formula & space group & functional & phonon free energy at 600 K [meV atom⁻¹] \\
\hline
Rb$_3$As$_2$P$_4$H$_3$O$_{18}$ & No. 15 & ML-DFT (r2SCAN) & -2 \\
BaMg$_2$CrN$_4$ & No. 31 & ML-DFT (r2SCAN) & -37 \\
Ag$_4$SnGa$_{10}$ & No. 160 & ML-DFT (r2SCAN) & -221 \\
Ni$_7$Cu$_6$Ga$_2$ & No. 227 & ML-DFT (r2SCAN) & -132 \\
BaSrZn$_2$F$_8$ & No. 82 & ML-DFT (r2SCAN) & -130 \\
Rb3NaO2 & Pnma & ML-DFT (r2SCAN) & -184 \\
Sr2Ag2AsP & P-6m2 & ML-r2SCAN+rVV10 & -200 \\
RbBiO$_2$ & No. 15 & ML-DFT (r2SCAN) & -150 \\
SrLi$_2$S$_2$ & No. 62 & ML-DFT (r2SCAN) & -103 \\
YbZn$_4$ & No. 12 & ML-DFT (r2SCAN) & -207 \\
CrPBiS$_3$ & No. 12 & ML-r2SCAN+rVV10 & -130 \\
Pd$_2$VTe$_6$ & No. 2 & ML-r2SCAN+rVV10 & -214 \\
Cu$_2$MnTiO$_6$ & No. 14 & ML-r2SCAN+U & -35 \\
NH4LiPO3F & P21/c & ML-r2SCAN+rVV10 & 104 \\
Sr3GeH10 & Pnma & ML-DFT (r2SCAN) & 55 \\
La3InS6 & R-3 & ML-r2SCAN+rVV10 & -158 \\
La6O8Se & R3 & ML-DFT (r2SCAN) & -116 \\
ZnAu$_2$F$_8$ & No. 97 & ML-DFT (r2SCAN) & -104 \\
Mo$_4$O$_3$N & No. 221 & ML-DFT (r2SCAN) & -62 \\
Mg$_5$Ga$_6$O$_{14}$ & No. 51 & ML-DFT (r2SCAN) & -20 \\
AlRhF6 & R-3 & ML-DFT (r2SCAN) & -39 \\
Cd4Bi6O13 & Amm2 & ML-DFT (r2SCAN) & -119 \\
LSO (Lu$_2$SiO$_5$) & No. 14 & ML-DFT (r2SCAN) & -35 \\
Li3AuN2 & Ibam & ML-DFT (r2SCAN) & -38 \\
Ag$_2$IrSnS$_4$ & No. 31 & ML-DFT (r2SCAN) & -169 \\
Al$_2$(CN$_2$)$_3$ & No. 12 & ML-DFT (r2SCAN) & 55 \\
InFe3S6 & Cc & ML-r2SCAN+U & -125 \\
ScSnSe$_3$ & No. 14 & ML-r2SCAN+rVV10 & -195 \\
BaNi$_2$(AsO$_4$)$_2$ & No. 148 & ML-r2SCAN+U & -47 \\
Cs$_3$Ca$_4$Y$_4$AgTe$_8$S$_4$ & No. 2 & ML-r2SCAN+rVV10 & -212 \\
nickel bromide (NiBr$_2$) & No. 164 & ML-r2SCAN+U+rVV10 & -183 \\
magnesium cobalt sulfide (MgCo$_2$S$_4$) & No. 121 & ML-r2SCAN+rVV10 & -91 \\